Calculated results with some random noise added

Ga on the Si site next to Si at a C site in 4H-SiC was studied in approximate HSE06 (remark: Ga_Si–Si_C can rearrange into a lower defect), where its 0/-1 charge-state transition energy above the VBM equals 1.82 eV.